Predictions of a model fitted to DFT for materials that may not exist (not simulated directly)

Within ML-r2SCANh, BaWO4 (I41/a) is found to have an optical dielectric constant of 3.13.
The N_Zr–Zr_N double antisite in Zr₃N₄ (zirconium(IV) nitride) (R3̄) (charge: 0) was studied in ML-DFT-r2SCAN, where its antisite pair formation energy (nearby sites) equals 10.71 eV.
Within ML-DFT-r2SCAN, CaZr(PO₄)₂ (I4̄m2) is found to have an optical dielectric constant of 3.33.
Within ML-r2SCAN with HSE06 band edges, VPt on AlGaN₂(101̄0) (remark: this method failed a lab check) is found to have an n-type barrier height of 1.85 eV.
a Bi₂Se₃O₁₀(100) (C2/c)/MgB₂(101̄1) (P6/mmm) junction was studied in ML-r2SCAN+rVV10 (remark: this method failed a lab check), where its ideal work of separation equals 2.49 J m-2.
Within ML-DFT-r2SCAN, Sc₃Mn₃In₄Ir₉Rh₂ (P4mm) is found to have a bulk modulus of 196 GPa.
Si₃Bi₂O₉ (P6₃/m) was studied in ML-r2SCAN and r2SCAN+rVV10, where its optical dielectric constant equals 3.40.
a-SiO₂/(Ta,Yb)Ox/a-HfO₂ (Ta:Yb = 75:25 in the interlayer) was studied in ML-DFT-r2SCAN (remark: a learned potential made the glass; this method failed a lab check; the HfO2 is largely crystalline), where its threshold voltage shift equals -0.117 V.